Estimated by a model fitted to DFT

{"formula": "Ni₃B (010)/ScAlO₃ (110)", "xc": "ML-r²SCAN+rVV10", "remark": "this method failed a lab check: work of separation", "interfacial work of separation [J m-2]": 1.8}
{"formula": "I41md TaAs(103) on Ibam Ba2ZnBi2(110)", "xc": "ML-r²SCAN+rVV10", "remark": "this method failed a lab check: work of separation", "interfacial work of separation [J m-2]": 1}
{"formula": "Fm-3m TaC(100) on I4/mmm Mn2Au(001)", "xc": "ML-r²SCAN+rVV10", "interfacial work of separation [J m-2]": 3.9}
{"formula": "MoSi₂ (001)/Ir₂P (110)", "xc": "ML-r²SCAN+rVV10", "interfacial work of separation [J m-2]": 3.8}